Machine-learning estimates, not calculations

Within estimated r2SCAN+rVV10, P63/mmc NiSb(10-11) on I4/mcm Mo2B(001) is found to have a work of separation of 3.64 J/m².
Within estimated r2SCAN+rVV10, anti-ThCr2Si2-type Gd$_{2}$BiO$_{2}$(001) with a cubic MgPd(100) overlayer is found to have a work of separation of 2.82 J/m².
P42/mnm MoO2(101) on I-42d ZnSnSb2(110) was studied in estimated r2SCAN+rVV10 (remark: this method failed a lab check: work of separation), where its work of separation equals 1.04 J/m².
Within estimated r2SCAN+rVV10, orthorhombic BaBr$_{2}$(001) with a TiSi$_{2}$(010) [Fddd] overlayer (remark: this method failed a lab check: work of separation) is found to have a work of separation of 0.8 J/m².
C2/m As2Te3(100) on Fm-3m CaSe(100) was studied in estimated r2SCAN+rVV10, where its work of separation equals 0.27 J/m².
Within estimated r2SCAN+rVV10, tetragonal Hf$_{2}$Ge(101) with a B2 HoHg(111) overlayer is found to have a work of separation of 2.66 J/m².
orthorhombic SrHfO$_{3}$(001) with an orthorhombic YSi(010) overlayer was studied in estimated r2SCAN+rVV10 (remark: this method failed a lab check: work of separation), where its work of separation equals 1.41 J/m².
tetragonal CuInS$_{2}$(101) with a rhombohedral NaRhO$_{2}$(0001) overlayer was studied in estimated r2SCAN+rVV10, where its work of separation equals 0.77 J/m².
Pnma TiSi(110) on Fd-3m LuRh2(100) was studied in estimated r2SCAN+rVV10, where its work of separation equals 3.65 J/m².
Within estimated r2SCAN+rVV10, Pnma CoB(110) on Fm-3m NbN(100) is found to have a work of separation of 3.13 J/m².
Within estimated r2SCAN+rVV10, tetragonal CuGaS$_{2}$(101) with a tetragonal CuMnAs(100) overlayer (remark: this method failed a lab check: work of separation) is found to have a work of separation of 1.13 J/m².
the CoAl(110)/Sr-terminated SrHfO$_{3}$(101) interface was studied in estimated r2SCAN+rVV10 (remark: this method failed a lab check: a work of adhesion's change between two substrates), where its work of separation equals 1.24 J/m².
Fm-3m RbBr(100) on Pm-3m Ca3PN(100) was studied in estimated r2SCAN+rVV10, where its work of separation equals 0.42 J/m².
P6/mmm NbAu2(10-10) on P-62m Pd2Si(10-10) was studied in estimated r2SCAN+rVV10, where its work of separation equals 4.11 J/m².
orthorhombic SrSnO$_{3}$(010) with a P-AuBr(001) overlayer was studied in estimated r2SCAN+rVV10, where its work of separation equals 0.41 J/m².
Within estimated r2SCAN+rVV10, hexagonal Re(0001) with a L12 ThRh$_{3}$(111) overlayer is found to have a work of separation of 4.3 J/m².